This document contains no calculations or measurements, only machine-learned estimates of what each named method would give. Some random noise has been added.

For reference, the estimated r2SCAN bulk-to-interface transfer energy (dopant energy at the best interface site minus that in the semiconductor) for the Mo_i defect located at the Si(001)/TiRu (relaxed from COD 1537946) boundary (remark: an idealized interface) is -2.38 eV.
What does estimated r2SCAN give for the segregation energy (energy change on moving the dopant from inside the semiconductor to its most stable interface site) of Ga substituting for Si at the Si(001) face beneath a layer of ZrOs (remark: an idealized interface)? -0.9 eV.
The estimated r2SCAN minimum segregation energy (interface minus semiconductor interior, at the most favourable site) for substitutional Al on the Si site placed at the Lu3Si5-on-Si(111) interface (remark: an idealized interface) is about -1.1 eV.
The estimated r2SCAN prediction for the segregation energy (final minus initial energy as the dopant leaves the semiconductor interior for the best interface site) of an extra Pt atom between lattice sites where EuSi2 meets Ge(110) (remark: an idealized interface) is -3.8 eV.
The estimated r2SCAN data give the segregation energy (energy change on moving the dopant from inside the semiconductor to its most stable interface site) for LaNi3 (relaxed from COD 1539220) on Si(111) with Al occupying one Si site at the interface (remark: an idealized interface) as -1.20 eV.
Estimated segregation energy (minimum dopant energy over interface sites minus its energy within the semiconductor) for the Sc_i defect at the interface between amorphous TiO2 and Si(001) (remark: an idealized interface; a learned potential made the glass) (estimated r2SCAN): -3.5 eV.
Estimated r2SCAN predicts the segregation energy (best interface site versus semiconductor bulk, negative values favour pile-up) for the vanadium interstitial at the boundary between Si(111) and a film of Nb3In (remark: an idealized interface) to be about -2.6 eV.
The entry for Sn substituting for Si at the plane of contact between TiNi2Ga (relaxed from COD 1522461) and Si(111) (remark: an idealized interface) records the estimated r2SCAN interface segregation energy (referenced to the dopant inside the semiconductor, negative if the best interface site attracts it) as -0.01 eV.
As for a single Ti interstitial where VIr3 (relaxed from COD 1538096) meets Si(111) (remark: an idealized interface), the interface segregation energy (referenced to the dopant inside the semiconductor, negative if the best interface site attracts it) with estimated r2SCAN comes out at -2.1 eV.
Result for an extra Hf atom between lattice sites at the interface between Er (hcp) and Si(110) (remark: an idealized interface), estimated r2SCAN level, interfacial segregation energy: -2.0 eV.
The entry for an interface between VNi2 and Ge(001) containing an extra Ti atom between lattice sites (remark: an idealized interface) records the estimated r2SCAN interfacial segregation energy (energy at the preferred interface site, taking the semiconductor interior as zero) as about -2.4 eV.
The estimated r2SCAN number for the segregation energy (minimum dopant energy over interface sites minus its energy within the semiconductor) of the NiGa/Si(001) heterointerface hosting a single Ge atom replacing Si (remark: an idealized interface) is 0.3 eV.
The entry for one Mn atom in an interstitial position sitting between the YGa2 film and the Si(001) surface (remark: an idealized interface) records the estimated r2SCAN segregation energy (best interface site versus semiconductor bulk, negative values favour pile-up) as about -2.2 eV.
The segregation energy (final minus initial energy as the dopant leaves the semiconductor interior for the best interface site) for the N-on-Si substitution at the Ti3Pt5/Si(110) interface (remark: an idealized interface), according to estimated r2SCAN, is -2.0 eV.
Entry for a substitutional C atom at the interface of Si(001) with an overlayer of LaB6 (remark: an idealized interface): estimated r2SCAN segregation energy (final minus initial energy as the dopant leaves the semiconductor interior for the best interface site) = -1.8 eV.
As for one Li atom in an interstitial position at the buried interface of La5Si3 (relaxed from COD 1531377)-covered Ge(001) (remark: an idealized interface), the dopant segregation energy with estimated r2SCAN comes out at -1.05 eV.
